Surrogate-model predictions for materials that may not exist (not first-principles results)

formula, theory, remark, result
"interface of Si0.125Ge0.8125Sn0.0625 with AlxGa1−xAs (x = 0.9375), coherently strained to (001)-oriented InP", ML-HSE06 with spin–orbit coupling, this method failed a lab check, valence band lineup (Si0.125Ge0.8125Sn0.0625 measured from Al0.9375Ga0.0625As) 1.03 eV
Y(0001) on BaO-ended BaZrO3(001) (cubic perovskite structure), ML-r2SCAN+rVV10, this method failed a lab check, work of separation 1.16 J m⁻²